Estimated by a model fitted to DFT

When the F-on-O substitution and the Te-on-O substitution on neighbouring sites in monoclinic HfO2 is calculated with estimated HSE06, the fixed-charge binding energy (q = +3) is 0.03 eV. When F substituting for O next to Sr in place of one Si atom in alpha-quartz SiO2 is calculated with ML-predicted HSE06, the neutral-state association energy is 6.49 eV.